Approximate values from a learned model (not calculations):

Calculations on the Fm-3m platinum(110)/F-43m HoNiSb(100) contact with ML-r2SCAN+rVV10 with HSE06 band edges (remark: this method failed a lab check; 4f levels left out) yield a hole barrier of 0.1 eV.
Calculations on HfZr2N2 (space group Immm) with ML-DFT (r2SCAN) yield a volume of 15 Å³ per atom.
With ML-r2SCAN+rVV10, we obtain for Fm-3m SrO(100) on P21/c Bi2O3(010) a shortest distance across of 2.3 Å.
Calculations on GaAgSe2 (space group P-4m2) with ML-r2SCAN+rVV10 and r2SCAN yield a largest shear d of 7 pC/N.